Machine-learning estimates, not calculations

Substitutional P on the O sublattice diffusing with a O vacancy in the +1 charge state in ZnO in P63mc (wurtzite) was studied in estimated HSE06, where its activation energy for migration equals 1.91 eV.
Within estimated HSE06, Mg on the Ga sublattice next to one Mn atom in an interstitial position in wurtzite GaN (remark: shallow levels aren't counted) is found to have a transition level below conduction band (+2/+1) of 1.95 eV.
The Cl_i-Cr_i complex in zinc-blende GaAs was studied in estimated HSE06, where its binding energy of the -1 complex equals 0.65 eV.
Within surrogate hybrid DFT (HSE06), Si-site vanadium paired with C-site Ga in 4H-carborundum (remark: shallow levels aren't counted) is found to have a transition level above valence band (0/-1) of 2 eV.
Cu at an interstitial site with one Sb atom in place of a host Al atom as its nearest neighbour in α-Al2O3 in R-3c was studied in surrogate HSE06, where its binding energy at E_F = mid-gap equals -0.43 eV.
The first-neighbour pair formed by a single Sc atom replacing Hf and Ti at a site normally held by Zr in HfZrO4 in Pc (an ordered alloy) was studied in ML-HSE06 (remark: shallow levels aren't counted), where its ε(+2/+1) above the valence band maximum equals 0.35 eV.
The nearest-neighbour pair of Ta substituting for Be and the Sr-on-Be substitution in wurtzite BeO was studied in surrogate HSE06 (remark: shallow levels aren't counted), where its -2/-3 level relative to the VBM equals 9.24 eV.
In at a Ce site paired with Sn at a Ce site in ceria (CeO2) in Fm-3m was studied in surrogate HSE06 (remark: shallow levels aren't counted), where its ε(+1/0) − E_V equals 0.72 eV.
The C_Zr-Na_i pair in m-ZrO2 was studied in ML-HSE06, where its E_B (neutral) equals 2.15 eV.
An extra, interstitial oxygen atom beside barium on the gallium site in β-Ga2O3 was studied in estimated HSE06, where its pair binding energy (Ba_Ga(0) + O_i(+1) → Ba_Ga–O_i(+1)) equals 1.05 eV.
Sn on Ga's site next to interstitial Cu in zinc-blende GaSb was studied in estimated HSE06 (remark: shallow levels aren't counted), where its depth of the +2/0 level below the CBM equals 0.11 eV.
Within estimated HSE06, O on N's site next to interstitial vanadium (V, which isn't a vacancy) in wurtzite AlN in P63mc is found to have a complex binding energy for neutral defects (positive if bound) of 1.48 eV.
Within ML-predicted HSE06, Ca on B's site next to W on B's site in bulk hexagonal BN is found to have a binding energy for Ca_B(0) + W_B(+1) → Ca_B–W_B(+1) of 2.15 eV.
Ge on Zn's site next to interstitial Zn in InGaZnO4 in P2/m (an ordered alloy) was studied in estimated HSE06, where its binding energy (positive if they attract) (between neutral defects) equals 0.28 eV.
Ba in place of one La atom next to a Be atom occupying a La site in rhombohedral LaAlO3 was studied in ML-HSE06 (remark: shallow levels aren't counted), where its ε(0/-1) referenced to the valence band edge equals 0.88 eV.
Within estimated HSE06, Na on Y's site next to Zn on Y's site in cubic Y2O3 in Ia-3 (remark: shallow levels aren't counted) is found to have a 0/-1 ionization level above the VBM of 1.1 eV.
The Be interstitial and an interstitial Na atom side by side in silicon was studied in ML-predicted HSE06, where its binding energy of the complex formed via Be_i(0) + Na_i(+1) → Be_i–Na_i(+1) equals 0.41 eV.
Within ML-predicted HSE06, interstitial W [+1] in LiTaO3 (rhombohedral) is found to have a rate-limiting migration barrier of 2.02 eV.
Within estimated HSE06, Ti migration by the interstitial mechanism in CdTe in F-43m (zinc-blende, charge +3) is found to have a migration barrier of 1.18 eV.
The K_In-Re_Ga complex in CuAu-I ordered InGaAs2 in P-4m2 (an ordered alloy) was studied in ML-HSE06, where its complex binding energy, K_In(-1) + Re_Ga(+1) → K_In–Re_Ga(0) equals 0.92 eV.
Within estimated HSE06, the first-neighbour pair formed by the O interstitial and the Li_i defect in fluorite CaF2 is found to have a binding energy associated with Li_i(+1) + O_i(0) → Li_i–O_i(+1) of 0.29 eV.
Within estimated HSE06, a nearest-neighbor pair of a H interstitial and interstitial Be in cubic ZnSe is found to have a binding energy (positive if they attract) (Be_i(+2) + H_i(+1) → Be_i–H_i(+3)) of -0.65 eV.
Zr on In's site next to interstitial vanadium (V, which isn't a vacancy) in bixbyite In2O3 in Ia-3 was studied in ML-estimated HSE06, where its association energy ((Zr(In)-vanadiumᵢ)⁴⁺ formed from Zr(In)¹⁺ + vanadiumᵢ³⁺, > 0 is attractive) equals -1.02 eV.
Within surrogate HSE06, a Re_Zr substitution beside an As_Si substitution in ZrSiO4 in I41/amd (remark: shallow levels aren't counted) is found to have a thermodynamic -1/-2 level above the valence band of 5.73 eV.
Within ML-estimated HSE06, the Cd_Ga-Si_P complex in 3C-GaP is found to have a binding energy (positive if they attract) (Cd_Ga(-1) + Si_P(-1) + h⁺ → Cd_Ga–Si_P(-1)) of 0 eV.
S occupying one O site paired with the N_O substitutional defect at nearest-neighbour distance in rutile TiO2 in P42/mnm was studied in estimated HSE06 (remark: shallow levels aren't counted), where its transition level below conduction band (+7/+5) equals 2 eV.
A single C atom replacing O next to the P_Ge substitutional defect in quartz-type GeO2 was studied in ML-estimated HSE06 (remark: shallow levels aren't counted), where its +1/0 thermodynamic level below the CBM equals 2.33 eV.
Within surrogate HSE06, a nearest-neighbor pair of interstitial Co and Sr replacing a La atom in hexagonal La2O3 is found to have a binding energy for E_F pinned at the conduction band's bottom of 0.12 eV.
Within ML-predicted HSE06, the Al_Hf substitutional defect paired with the Mo_Hf substitutional defect at nearest-neighbour distance in HfO2 in Pca21 is found to have a complex binding energy with E_F at the conduction band's bottom of -0.39 eV.
Within ML-estimated HSE06, a nearest-neighbor pair of an extra, interstitial Cu atom and interstitial Cu in α-quartz SiO2 (remark: shallow levels aren't counted) is found to have a location of ε(+3/+2) above the valence band edge of 0.9 eV.
Within estimated HSE06, Cd occupying one Zn site next to Hf at a site normally held by Zn in zinc-blende ZnTe is found to have a reaction energy gain for Cd_Zn(0) + Hf_Zn(0) → Cd_Zn–Hf_Zn(0) of 0.13 eV.
The Be-on-Sn substitution as a nearest neighbour of the Zn-on-Sn substitution in litharge-type SnO was studied in surrogate HSE06, where its binding energy evaluated at the conduction band's bottom equals 0.11 eV.